tetragonal Pd₃Hg₅Si (P-4m2) was studied in ML-r2SCAN+rVV10, where its bulk modulus B0 equals 92 GPa.
Within ML-r2SCAN, tetragonal Sr₂CaCrO (P4/mmm) is found to have a bulk modulus B0 of 43 GPa.
Within ML-r2SCAN, Eu2Si6O15 (P21) is found to have a bulk modulus B0 of 59 GPa.
Ta3GeB2 (P63/mmc) was studied in ML-r2SCAN, where its bulk modulus B0 equals 227 GPa.
Ba3Ir2O9 (R-3c) was studied in ML-r2SCAN, where its bulk modulus B0 equals 79 GPa.
Within ML-r2SCAN, triclinic Cs₂Ge₆O₆Sr₃ (P1) is found to have a bulk modulus B0 of 31 GPa.
orthorhombic Co₂HfGe (Pnma) was studied in ML-r2SCAN, where its bulk modulus B0 equals 159 GPa.
Mo8O9 (C2/m) was studied in ML-r2SCAN, where its bulk modulus B0 equals 196 GPa.
DyPd2Si2 (I4/mmm) was studied in ML-r2SCAN, where its bulk modulus B0 equals 145 GPa.
Within ML-r2SCAN, triclinic Zn₂₆Ir₂Ru₆W₃ (P1) is found to have a bulk modulus B0 of 154 GPa.
Y5Zr2WN8 (Cmmm) was studied in ML-r2SCAN, where its bulk modulus B0 equals 211 GPa.
Within ML-r2SCAN, tetragonal Sc₂Au₂InSn (P-4m2) is found to have a bulk modulus B0 of 96 GPa.